Estimated by a model fitted to DFT

Q: What does ML-estimated r2SCAN+rVV10 give for a cubic MgPd(110)/cubic LaZn(111) junction?
A: The interface separation energy is 2.1 J/m2.

Q: What does ML-estimated r2SCAN+rVV10 give for a tetragonal Ca₄Sb₂O(001)/cubic PbSe(110) junction?
A: The interface separation energy is 0.6 J/m2.

Task: estimate the ML-estimated r2SCAN+rVV10 result for a cubic Xe(110)/trigonal BaMg₂Bi₂(0001) junction.
Answer: interface separation energy 0.2 J/m2

Q: What does ML-estimated r2SCAN+rVV10 give for a tetragonal NbP(103)/tetragonal TeO₂(110) junction (remark: this method failed a lab check: work of separation)?
A: The interface separation energy is 1 J/m2.

Q: What does ML-estimated r2SCAN+rVV10 give for an orthorhombic SrH₂(011)/orthorhombic Y₃TaO₇(100) junction?
A: The interface separation energy is 1.2 J/m2.

Task: estimate the ML-estimated r2SCAN+rVV10 result for a hexagonal SrPd₅(101̄0)/rhombohedral Pt₂Te₃(0001) junction.
Answer: interface separation energy 1.8 J/m2

Task: estimate the ML-estimated r2SCAN+rVV10 result for a hexagonal ZrB₂(101̄1)/cubic SiC₂N₄(111) junction (remark: this method failed a lab check: work of separation).
Answer: interface separation energy 1.8 J/m2

Q: What does ML-estimated r2SCAN+rVV10 give for a bcc K(110)/orthorhombic Cu₂SnTe₃(010) junction?
A: The interface separation energy is 1.5 J/m2.

Task: estimate the ML-estimated r2SCAN+rVV10 result for a tetragonal CoSn₂(110)/rhombohedral RbErS₂(101̄4) junction (remark: this method failed a lab check: work of separation).
Answer: interface separation energy 0.7 J/m2

Task: estimate the ML-estimated r2SCAN+rVV10 result for an orthorhombic BiTi₈O₇(010)/rhombohedral NaTmS₂(101̄4) junction (remark: this method failed a lab check: work of separation).
Answer: interface separation energy 1.1 J/m2

Q: What does ML-estimated r2SCAN+rVV10 give for a L12 ThRh₃(100)/cubic ScAl₃(100) junction?
A: The interface separation energy is 6.6 J/m2.

Q: What does ML-estimated r2SCAN+rVV10 give for a cubic ZrRu(100)/trigonal PtSe₂(0001) junction?
A: The interface separation energy is 2.7 J/m2.

Q: What does ML-estimated r2SCAN+rVV10 give for a tetragonal Nb₃B₂(111)/hexagonal LaZn₅(101̄0) junction?
A: The interface separation energy is 3.7 J/m2.

Q: What does ML-estimated r2SCAN+rVV10 give for an orthorhombic PtGe₂(010)/tetragonal BaMoO₄(001) junction (remark: this method failed a lab check: work of separation)?
A: The interface separation energy is 0.5 J/m2.

Task: estimate the ML-estimated r2SCAN+rVV10 result for an orthorhombic CrB(010)/hexagonal Ti(0001) junction.
Answer: interface separation energy 5.7 J/m2

Task: estimate the ML-estimated r2SCAN+rVV10 result for Na(110) on top of Si-terminated Ti₃SiC₂(0001) (312 MAX structure) (remark: this method has passed no lab check, and failed one on pairs that react).
Answer: work of interfacial separation per unit area 1.4 J/m2

Q: What does ML-estimated r2SCAN+rVV10 give for Sc(0001) on top of Li-terminated LiAlO₂(101) (γ-LiAlO2 structure) (remark: this method failed a lab check: a work of adhesion's change between two substrates)?
A: The work of interfacial separation per unit area is 1.3 J/m2.

Q: What does ML-estimated r2SCAN+rVV10 give for Pmmn CrSBr(001) on Pm-3m BaSnO3(110)?
A: The interface separation energy is 0.3 J/m2.

Q: What does ML-estimated r2SCAN+rVV10 give for I4/mmm Dy2O2Te(101) on Fm-3m Na2O(111)?
A: The interface separation energy is 0.9 J/m2.

Q: What does ML-estimated r2SCAN+rVV10 give for a cubic HoTe(100)/cubic ZrIr₃(110) junction?
A: The interface separation energy is 2.9 J/m2.

Task: estimate the ML-estimated r2SCAN+rVV10 result for an orthorhombic HfSi₂(010)/trigonal Er₂O₂Se(011̄1) junction (remark: this method failed a lab check: work of separation).
Answer: interface separation energy 1.8 J/m2

Task: estimate the ML-estimated r2SCAN+rVV10 result for Ga(010) on top of LaOBr(001) (matlockite structure) (remark: this method failed a lab check: a work of adhesion's change between two substrates).
Answer: work of interfacial separation per unit area 0.3 J/m2

Q: What does ML-estimated r2SCAN+rVV10 give for P4/mmm TiAlN2(110) [rock salt (100)] on F-43m SiC(110) (remark: this method failed a lab check: work of separation)?
A: The interface separation energy is 2 J/m2.

Q: What does ML-estimated r2SCAN+rVV10 give for a cubic La(100)/rock-salt NdN(100) junction (remark: this method failed a lab check: work of separation)?
A: The interface separation energy is 1.8 J/m2.

Task: estimate the ML-estimated r2SCAN+rVV10 result for a cubic NdSe(100)/hexagonal perovskite Ba₅Nb₄O₁₅(0001) junction (remark: this method failed a lab check: work of separation).
Answer: interface separation energy 1 J/m2

Task: estimate the ML-estimated r2SCAN+rVV10 result for a SiO₂(100) (P4₁2₁2)/perovskite KMgH₃(110) junction.
Answer: interface separation energy 2.3 J/m2

Task: estimate the ML-estimated r2SCAN+rVV10 result for a perovskite Ti₃AlC(111)/cubic LiZn(100) junction.
Answer: interface separation energy 2.5 J/m2

Q: What does ML-estimated r2SCAN+rVV10 give for a cubic ScPd₃(111)/hexagonal TaS₂(0001) junction?
A: The interface separation energy is 2.1 J/m2.

Task: estimate the ML-estimated r2SCAN+rVV10 result for a tetragonal Cu₂CdSnS₄(001)/cubic C(100) junction.
Answer: interface separation energy 2 J/m2

Task: estimate the ML-estimated r2SCAN+rVV10 result for a hexagonal LaGa₂(0001)/cubic DyH₂(110) junction.
Answer: interface separation energy 1.6 J/m2

Q: What does ML-estimated r2SCAN+rVV10 give for a hexagonal Sr(101̄0)/bcc Na(110) junction?
A: The interface separation energy is 0.5 J/m2.

Task: estimate the ML-estimated r2SCAN+rVV10 result for P21/c TlAsS2(001) on Fddd SrN6(001).
Answer: interface separation energy 0.3 J/m2